Output of a DFT surrogate for real and hypothetical materials (not first-principles results):

| Formula | Symmetry | Method | Onset of direct absorption at 1 per μm [eV] |
|---|---|---|---|
| Fe<sub>2</sub>Sc<sub>4</sub>O<sub>9</sub> | P-3c1, No. 165 | ML-r2SCAN+U shifted to the HSE06 gap | 4.13 |